Approximate values: calculated results with some random noise added.

The approximate r2SCAN meta-GGA number for the pairing energy (Te_As^+1 + V_As^+1 ⇌ (Te_As–V_As)^+2, energy cost of separating the pair) of the Te_As-V_As associate in zinc-blende GaAs (remark: Te_As–v_As can rearrange into a lower defect; v_As can rearrange into a lower defect) is 0.22 eV.
For the Mg_Zn-Si_Ga associate in monoclinic InGaZnO4 (P2/m, ordered alloy), approximate HSE06 hybrid DFT gives the pairing energy (neutral defects, energy cost of separating the pair) as about -0.48 eV.
In this work, the E_mig for 3D diffusion for interstitial Hf (Hf_i) diffusion in zinc-blende ZnSe (4+ charge state) (remark: In r2SCAN a form with the displaced host atom further from the guest, or the host further rearranged, lies up to 0.1 eV below the lowest compact form) at the approximate r2SCAN meta-GGA level is about 0.97 eV.
Modelling interstitial La (La_i) diffusion in ordered zinc-blende Si0.5Ge0.5 (3+ charge state) (remark: In r2SCAN, at the highest saddle, a mostly empty level lies below the host's valence edge, so the defect may not quite hold this charge there; At the highest saddle the closed shell isn't the lowest electronic state) with approximate r2SCAN meta-GGA, one finds that the E_mig for 3D diffusion is 1.66 eV.
In the approximate HSE06 hybrid DFT description of the N_O-Si_Hf associate in monoclinic ordered Hf0.5Zr0.5O2 (Pc, ordered alloy), the pairing energy (neutral defects, energy cost of separating the pair) is about 0.86 eV.
Estimated band offset CBM(film) − CBM(substrate) for a Sb2Se3(101) [Pnma]/LaOCl(001) [P4/nmm] heterostructure (approximate r²SCAN+rVV10 with HSE06 band edges): -2.79 eV.
The ideal work of separation obtained with approximate r²SCAN+rVV10 for MgSc2S4(110) [Fd-3m] grown on Mg3Nb6O11(11-20) [P-3m1] is 2.0 J/m².
For a Ca2Nb2O7(110) [Fd-3m]/CuGaS2(110) [I-42d] heterostructure, the band offset CBM(film) − CBM(substrate) at the approximate r²SCAN+rVV10 with HSE06 band edges level of theory is about -1.33 eV.
